# Surrogate-model predictions

[ML-PBEsol] orthorhombic Sc3SiS2 [Immm], (110) surface: work function = 3.26 eV
[ML-PBEsol] orthorhombic FeHfGe2 [Pbam], (121) surface: work function = 4.45 eV
[ML-r²SCAN] tetragonal NiPt2Ge [I4/mmm], (001) surface: work function = 4.69 eV
[ML-LDA] TiSi2Ge [I4/mmm], (112) surface: work function = 4.54 eV
[ML-r²SCAN] cubic GaFe4Ta [F-43m], (111) surface: work function = 4.70 eV
[ML-r²SCAN] TiNb2Te4Se2 [P3m1], (10-11) surface: work function = 5.07 eV
[ML-r²SCAN] monoclinic TaMnTe2 [P21/c], (110) surface: work function = 4.47 eV
[ML-r²SCAN+rVV10] sylvanite (AuAgTe4), (21-2) surface: work function = 5.05 eV
[ML-r²SCAN+rVV10] orthorhombic Te5Se [Imm2], (110) surface: work function = 4.85 eV
[ML-r²SCAN] tetragonal GaNb5Ge2 [I4/mcm], (100) surface: work function = 4.02 eV
[ML-r²SCAN] hexagonal V2Ti [P6222], (11-20) surface: work function = 3.66 eV
[ML-r²SCAN] orthorhombic Mg6Sc4Si3Ag5Te2 [Pmma], (311) surface: work function = 3.77 eV